Learned estimates of DFT results (not calculations):

Calculations on I-42d CuGaS2(110) on P21/c MoO2(100), fit 3 with ML-r2SCAN+rVV10 (remark: this method failed a lab check) yield a work of separation of 0.9 J/m². With ML-r2SCAN+rVV10, we obtain for Pm-3m BaMoO3(110) on Fm-3m MgO(100) (remark: this method failed a lab check) a work of separation of 0.7 J/m². With ML-r2SCAN+rVV10, we obtain for the TaMoN (001) (P4/nmm)/BaSiO3 (001) (P212121) interface (remark: this method failed a lab check) a work of separation of 0.8 J/m². With ML-r2SCAN+rVV10, we obtain for the TaAs (001) (I41md)/BeO (0001)A (P63mc) interface (remark: this method failed a lab check) a work of separation of 2.5 J/m². With ML-r2SCAN+rVV10, we obtain for the Sb (0001) (R-3m)/Zn2SnO4 (010) (Imma) [spinel (110)] interface (remark: this method failed a lab check) a work of separation of 1.0 J/m². Calculations on the Ti (10-11) (P63/mmc)/NbTe2 (20-1) (C2/m) interface with ML-r2SCAN+rVV10 (remark: this method failed a lab check) yield a work of separation of 2.3 J/m². With ML-r2SCAN+rVV10, we obtain for the TaB2 (0001) (P6/mmm)/NbGa3 (101) (I4/mmm) interface (remark: this method failed a lab check) a work of separation of 4.4 J/m². With ML-r2SCAN+rVV10, we obtain for the Li (111) (Im-3m)/K2Te (111) (Fm-3m) interface (remark: this method failed a lab check) a work of separation of 0.2 J/m². With ML-r2SCAN+rVV10, we obtain for the CaMg2N2 (0001) (P-3m1)/PdCoO2 (01-12) (R-3m) interface (remark: this method failed a lab check) a work of separation of 1.7 J/m². Calculations on the ScPt (111) (Pm-3m)/ZnTe (110) (F-43m) interface, fit 2 with ML-r2SCAN+rVV10 (remark: this method failed a lab check) yield a work of separation of 1.4 J/m². With ML-r2SCAN+rVV10, we obtain for the BiOBr (001) (P4/nmm)/LaYO3 (110) (Pnma) interface (remark: this method failed a lab check) a work of separation of 0.3 J/m². With ML-r2SCAN+rVV10, we obtain for the Mo3B2 (110) (P4/mbm)/SrCO3 (101) (Pnma) interface (remark: this method failed a lab check) a work of separation of 0.9 J/m². With ML-r2SCAN+rVV10, we obtain for the BaAg5 (11-21) (P6/mmm)/MgSe (100) (Fm-3m) interface (remark: this method failed a lab check) a work of separation of 0.7 J/m². With ML-r2SCAN+rVV10, we obtain for Pbca HfO2(011) on Cmcm InPO4(112), fit 2 (remark: this method failed a lab check) a work of separation of 1.6 J/m². With ML-r2SCAN+rVV10, we obtain for the Ta2B (001) (I4/mcm)/LaSF (001) (P4/nmm) interface (remark: this method failed a lab check) a work of separation of 2.3 J/m². With ML-r2SCAN+rVV10, we obtain for the HfSiS (001) (P4/nmm)/TiSe (10-10) (P63/mmc) interface (remark: this method failed a lab check) a work of separation of 0.5 J/m². Calculations on the PbSe (100) (Fm-3m)/Te2SO7 (010) (Pmn21) interface with ML-r2SCAN+rVV10 (remark: this method failed a lab check) yield a work of separation of 0.2 J/m². With ML-r2SCAN+rVV10, we obtain for the Nb3Se4 (10-10) (P63/m)/HfO2 (101) (P42/nmc) interface (remark: this method failed a lab check) a work of separation of 1.2 J/m². With ML-r2SCAN+rVV10, we obtain for the ZrSi2 (010) (Cmcm)/NdRhO3 (100) (Pnma) interface (remark: this method failed a lab check) a work of separation of 3.9 J/m². Calculations on the Ti (10-10) (P63/mmc)/CsAuCl3 (001) (I4/mmm) interface with ML-r2SCAN+rVV10 (remark: this method failed a lab check) yield a work of separation of 2.8 J/m². With ML-r2SCAN+rVV10, we obtain for the ThP (100) (Fm-3m)/BaTiF6 (10-10) (R-3m) interface (remark: this method failed a lab check) a work of separation of 0.9 J/m². With ML-r2SCAN+rVV10, we obtain for the SrNb2O6 (010) (P21/c)/AlGaAs2 (001) (P-4m2) [zincblende (100)] interface (remark: this method failed a lab check) a work of separation of 0.8 J/m². With ML-r2SCAN+rVV10, we obtain for the PtGe2 (110) (Pnnm)/Nb5Se4 (110) (I4/m) interface (remark: this method failed a lab check) a work of separation of 1.1 J/m². Calculations on Fm-3m Pt(110) on I-42m Zr3GeO8(101) with ML-r2SCAN+rVV10 (remark: this method failed a lab check) yield a work of separation of 1.8 J/m². With ML-r2SCAN+rVV10, we obtain for the PrMg2 (111) (Fd-3m)/Sr (10-11) (P63/mmc) interface (remark: this method failed a lab check) a work of separation of 1.3 J/m². Calculations on R-3m NaHoS2(10-14) on Pnma CaMnO3(100) with ML-r2SCAN+rVV10 (remark: this method failed a lab check) yield a work of separation of 1.1 J/m². Calculations on the Sr3GaN3 (0001) (P63/m)/TlSbTe2 (10-14) (R-3m) interface with ML-r2SCAN+rVV10 (remark: this method failed a lab check) yield a work of separation of 0.8 J/m². Calculations on P63/mcm Y5Si3(0001) on Fm-3m Pb(111) with ML-r2SCAN+rVV10 (remark: this method failed a lab check) yield a work of separation of 1.8 J/m². Calculations on the Ca3Ti2O7 (110) (Cmc21)/V2AlC (0001) (P63/mmc) interface with ML-r2SCAN+rVV10 (remark: this method failed a lab check) yield a work of separation of 2.7 J/m². Calculations on the AlF3 (01-12) (R-3c)/Ga2O3 (10-11) (R-3c) interface with ML-r2SCAN+rVV10 (remark: this method failed a lab check) yield a work of separation of 1.3 J/m². With ML-r2SCAN+rVV10, we obtain for the AlGaAs2 (001) (P-4m2) [zincblende (100)]/Si (100) (Fd-3m) interface (remark: this method failed a lab check) a work of separation of 1.6 J/m². With ML-r2SCAN+rVV10, we obtain for the KPrO2 (0001) (R-3m)/WSe2 (0001) (P63/mmc) interface (remark: this method failed a lab check) a work of separation of 0.3 J/m².